Al0.125Ga0.875As0.5625Sb0.4375/Al0.75Ga0.25As0.75Sb0.25 heterojunction on a (001) GaAs substrate by ML-HSE06 + SOC (remark: this method failed a lab check) → valence band discontinuity ΔE_v (positive if higher in Al0.125Ga0.875As0.5625Sb0.4375) 0.51 eV
CsSnSbTe3 (space group P3m1) by ML-r2SCAN and r2SCAN+rVV10 → static dielectric constant κ 85
LiEuEr2B3S9 (space group P-1) by ML-r2SCAN and r2SCAN+rVV10 → ε_∞ 5.44
TiPdC (space group Pnma), (121) surface by ML-RPBE → RPBE adsorption energy of H -0.59 eV
C11Na8BrCl3O (space group P-1) by ML-r2SCAN+rVV10 → m_h 3.3 m_0
a-In0.63Ge0.24Hf0.13O1.685 by ML-r2SCAN+rVV10 (remark: a learned potential made the glass) → tensile modulus 105 GPa
PbCaS2 (space group P4/nmm) by ML-r2SCAN+rVV10 → m_h 0.197 m_0
In0.0625Ga0.9375As0.625P0.375/Al0.625In0.375P heterojunction on a (001) GaAs substrate by ML-HSE06 + SOC (remark: this method failed a lab check) → conduction band discontinuity ΔE_c (positive if higher in In0.375Al0.625P) -0.08 eV
C16H12ClFO2S (space group P-1) by ML-HSE06 hybrid DFT → estimated VBM–CBM gap 4.01 eV
AuAlSi2 (space group P21/m) by ML-r2SCAN meta-GGA → intrinsic resistivity at 300 K 29.9 μΩ·cm
amorphous Nb50Ti40Zr10 oxide by ML-r2SCAN meta-GGA (remark: a learned potential made the glass) → static dielectric constant 26.8
Cu3ZnO(PO4)2 (space group P21/c), Cu and Zn on each other's sites, charge: 0 by ML-r2SCAN+U → site-exchange energy for two neighboring atoms 0.60 eV